Cu2HfTe3 (C2/m), paired Cu-on-Hf and Hf-on-Cu antisites, charge: 0 / ML-r2SCAN+rVV10 / formation energy of a close antisite pair 2.02 eV
LiCu3W28 (P4/mmm), paired Li-on-W and W-on-Li antisites, charge: 0 / ML-DFT (r2SCAN) / formation energy of a close antisite pair 0.95 eV
YCdBiS4 (Imma), paired Bi-on-Y and Y-on-Bi antisites, charge: 0 / ML-DFT (r2SCAN) / formation energy of a close antisite pair -0.04 eV
Ga2Te (R-3m), Ga and Te on each other's sites, charge: 0 / ML-r2SCAN+rVV10 / formation energy of a close antisite pair 1.24 eV
ordered BaGe0.5Si0.5 (Amm2), paired Si-on-Ba and Ba-on-Si antisites, charge: 0 / ML-DFT (r2SCAN) / formation energy of a close antisite pair 4.18 eV
B7RuSi8 (P-1), paired B-on-Ru and Ru-on-B antisites, charge: 0 / ML-DFT (r2SCAN) / formation energy of a close antisite pair 1.95 eV
HoPd2Ge2 (I4/mmm), Ge and Pd on each other's sites, charge: 0 / ML-DFT (r2SCAN) / formation energy of a close antisite pair 1.57 eV
AgLi2AsS4 (Pmn21), Ag and Li on each other's sites, charge: 0 / ML-DFT (r2SCAN) / formation energy of a close antisite pair 0.17 eV
Ta2FeB2 (P4/mbm), paired Fe-on-Ta and Ta-on-Fe antisites, charge: 0 / ML-DFT (r2SCAN) / formation energy of a close antisite pair 2.22 eV
SrSn2 (P63/mmc), Sn and Sr on each other's sites, charge: 0 / ML-DFT (r2SCAN) / formation energy of a close antisite pair 2.16 eV
AcCuSi4 (Pca2_1), paired Si-on-Cu and Cu-on-Si antisites, charge: 0 / ML-DFT (r2SCAN) / formation energy of a close antisite pair 0.93 eV
HgSe (P3_221), paired Hg-on-Se and Se-on-Hg antisites, charge: 0 / ML-r2SCAN+rVV10 / formation energy of a close antisite pair 2.16 eV
Ti8Ga10Fe3Cu6 (I4/mcm), Fe and Cu on each other's sites, charge: 0 / ML-DFT (r2SCAN) / formation energy of a close antisite pair 0.04 eV
Mg3MnO4 (C2/m), paired Mg-on-O and O-on-Mg antisites, charge: 0 / ML-r2SCAN+U / formation energy of a close antisite pair 11.17 eV
Y2At3 (C2/m), Y and At on each other's sites, charge: 0 / ML-DFT (r2SCAN) / formation energy of a close antisite pair 3.31 eV
Zr5AlSn3 (P6_3/mcm), paired Sn-on-Al and Al-on-Sn antisites, charge: 0 / ML-DFT (r2SCAN) / formation energy of a close antisite pair 1.00 eV
Mn3Ga8Si4PbS16 (Pmn21), Ga and Mn on each other's sites, charge: 0 / ML-DFT (r2SCAN) / formation energy of a close antisite pair 0.76 eV
LaRuAg (P4/nmm), paired Ru-on-Ag and Ag-on-Ru antisites, charge: 0 / ML-DFT (r2SCAN) / formation energy of a close antisite pair 1.12 eV
CO (P4_2/mmc), paired C-on-O and O-on-C antisites, charge: 0 / ML-DFT (r2SCAN) / formation energy of a close antisite pair 5.33 eV
SrGa2ZrN4 (I-42m), paired Ga-on-Sr and Sr-on-Ga antisites, charge: 0 / ML-DFT (r2SCAN) / formation energy of a close antisite pair 3.45 eV
ordered BiSb0.5As0.5 (I-42d), paired As-on-Sb and Sb-on-As antisites, charge: 0 / ML-r2SCAN+rVV10 / formation energy of a close antisite pair -0.03 eV
ScBi2 (Cmce), paired Sc-on-Bi and Bi-on-Sc antisites, charge: 0 / ML-r2SCAN+rVV10 / formation energy of a close antisite pair 2.07 eV
Sm5Pt2In (I4/mcm), paired Sm-on-Pt and Pt-on-Sm antisites, charge: 0 / ML-DFT (r2SCAN) / formation energy of a close antisite pair 2.46 eV
Sr2Pt3GaSi4 (P-4m2), paired Pt-on-Ga and Ga-on-Pt antisites, charge: 0 / ML-DFT (r2SCAN) / formation energy of a close antisite pair -0.13 eV
Ca3ScO6 (R-3), paired Ca-on-Sc and Sc-on-Ca antisites, charge: 0 / ML-DFT (r2SCAN) / formation energy of a close antisite pair 0.71 eV
Gd11Tl5S24 (C2), Gd and Tl on each other's sites, charge: 0 / ML-DFT (r2SCAN) / formation energy of a close antisite pair 0.56 eV
Ba4Mg (Cmme), paired Mg-on-Ba and Ba-on-Mg antisites, charge: 0 / ML-DFT (r2SCAN) / formation energy of a close antisite pair 0.48 eV
Mg3Ni2Sn5O15 (P-1), paired Sn-on-Mg and Mg-on-Sn antisites, charge: 0 / ML-DFT (r2SCAN) / formation energy of a close antisite pair 0.59 eV
Nd2Mn21B6 (Fm-3m), paired Mn-on-Nd and Nd-on-Mn antisites, charge: 0 / ML-DFT (r2SCAN) / formation energy of a close antisite pair 1.10 eV
Co4As3 (C2/m), paired As-on-Co and Co-on-As antisites, charge: 0 / ML-DFT (r2SCAN) / formation energy of a close antisite pair 3.29 eV
Sb2Te3 (C2/m), paired Sb-on-Te and Te-on-Sb antisites, charge: 0 / ML-r2SCAN+rVV10 / formation energy of a close antisite pair 0.84 eV
Ba2MgP2Pt9Au11 (Amm2), paired Au-on-P and P-on-Au antisites, charge: 0 / ML-DFT (r2SCAN) / formation energy of a close antisite pair 0.79 eV